compound; symmetry; case; method; remark; result
Fm-3m YSe(100) on P213 FeSi(100); -; -; ML-r2SCAN+rVV10 with HSE06 band edges; this method failed a lab check; n-type Schottky barrier 0.8 eV
BaB2ZnO5; P21; (001) face; ML-r2SCAN+rVV10; -; valence band maximum below the vacuum level 5.3 eV
TiN(001) on SrHfO3(001) (orthorhombic perovskite structure); -; -; ML-r2SCAN+rVV10 with HSE06 band edges; -; n-type Schottky barrier 1.3 eV
Hf2AlSi2Ni3C; Amm2; -; ML-GGA-PBEsol; -; predicted bandgap 0.0 eV
BaCd3F8; P2/c; -; ML-r²SCAN; -; me* 0.5 m_e
antimonene monolayer/iridium (110); -; -; ML-r2SCAN+rVV10 with HSE06 band edges; this method failed a lab check; n-type Schottky barrier 1.0 eV
Ga4SiS4; Pa-3; (110) face; ML-r2SCAN+rVV10; -; surface energy 0.8 J/m²
α-In2Se3 monolayer (tetrahedral indium down)/gallium (010); -; -; ML-r2SCAN+rVV10 with HSE06 band edges; this method failed a lab check; n-type Schottky barrier 0.3 eV
Zr4TiFe5; P4/mmm; (101) face; ML-r²SCAN; -; WF 3.6 eV
Sc3AuSeF10; I4/m; -; ML-r²SCAN; -; predicted bandgap 1.4 eV
C9H11CdClN6Te; P-1; -; ML-r2SCAN+rVV10; -; valence-band hole effective mass 7 m_e
Rb2KPu2O7; I4/mmm; -; ML-r²SCAN; -; me* 3 m_e
LaTiZn2Ga8Ni3; I4/mmm; -; ML-r²SCAN; -; shear elastic modulus 59 GPa
Ba8Y3BiSb4O24; Pm-3m; Sb-on-Ba antisite defect; ML-r2SCAN with HSE06 band edges; further charges may be stable; (1+/0) donor level above the valence band 2.4 eV
silicon (110)/KLaO2 (10-14); -; -; ML-r2SCAN+rVV10 with HSE06 band edges; -; VBO (Si relative to KLaO2) 1.9 eV
P21/m NbSe3(001) on I4/mmm OsAl2(001); -; -; ML-r2SCAN+rVV10 with HSE06 band edges; this method failed a lab check; n-type Schottky barrier 0.5 eV